Machine-learning estimates, not calculations

## monoclinic MoO2(100)/Hf(10-11) stack
estimated r2SCAN+rVV10 results
work of separation: 3.5 J/m²

## CuAu(110)/Ti2N(110) stack
estimated r2SCAN+rVV10 results
work of separation: 3.64 J/m²

## zinc-blende BN(110)/NaI(110) stack
estimated r2SCAN+rVV10 results
work of separation: 0.36 J/m²

## Fd-3m YPt2(100) on P63/mmc Nb2AlC(0001)
estimated r2SCAN+rVV10 results
work of separation: 4.27 J/m²

## CuS2(100)/V3B2(100) stack
estimated r2SCAN+rVV10 results
work of separation: 4.43 J/m²

## LiF(001) covered by AgMg(110)
estimated r2SCAN+rVV10 results
remark: this method failed a lab check: a work of adhesion's change between two substrates
work of separation: 0.48 J/m²

## TaN(10-11) [P-62m]/Ta2B(211) stack
estimated r2SCAN+rVV10 results
work of separation: 4.24 J/m²

## YTaO4(010) covered by Rh(001)
estimated r2SCAN+rVV10 results
remark: this method failed a lab check: a work of adhesion's change between two substrates
work of separation: 1.15 J/m²

## Im-3m Mo(100) on Fm-3m CaS(100)
estimated r2SCAN+rVV10 results
remark: this method failed a lab check: work of separation
work of separation: 1.45 J/m²

## YbHg(110)/Ta2N(10-10) stack
estimated r2SCAN+rVV10 results
work of separation: 2.78 J/m²

## P42/mnm CrO2(101) on Fm-3m LaMg3(111)
estimated r2SCAN+rVV10 results
work of separation: 4.01 J/m²

## β-Co(110)/MgB2(10-11) stack
estimated r2SCAN+rVV10 results
work of separation: 3.24 J/m²

## LaAlO3(10−14) covered by Ni(111)
estimated r2SCAN+rVV10 results
remark: this method failed a lab check: a work of adhesion's change between two substrates
work of separation: 1.48 J/m²

## SrNbO3(100)/LaCuO3(10-14) stack
estimated r2SCAN+rVV10 results
work of separation: 5.91 J/m²

## TiAl(110)/PtCoO2(0001) stack
estimated r2SCAN+rVV10 results
work of separation: 6.59 J/m²

## TiSi(110)/Nb3Au(100) stack
estimated r2SCAN+rVV10 results
work of separation: 3.77 J/m²

## PtO2(100)/MgH2(110) stack
estimated r2SCAN+rVV10 results
work of separation: 3.35 J/m²

## hexagonal Si3N4(10-10)/SnTe(111) stack
estimated r2SCAN+rVV10 results
work of separation: 1.19 J/m²

## Fm-3m Co2MnGe(110) on Pm-3m NdCd(110)
estimated r2SCAN+rVV10 results
work of separation: 3 J/m²

## WC(11-20)/Si2N2O(110) stack
estimated r2SCAN+rVV10 results
remark: this method failed a lab check: work of separation
work of separation: 2.52 J/m²

## ZnAs(100)/CdP2(100) stack
estimated r2SCAN+rVV10 results
work of separation: 0.82 J/m²

## cubic GaN(110)/TiO2(100) [P4_2/mnm] stack
estimated r2SCAN+rVV10 results
work of separation: 0.58 J/m²

## Ti3AlC(111)/CoAl(111) stack
estimated r2SCAN+rVV10 results
work of separation: 4.79 J/m²

## P-31m Ta2N(0001) on P63/mmc Ti2GaN(0001)
estimated r2SCAN+rVV10 results
work of separation: 6.79 J/m²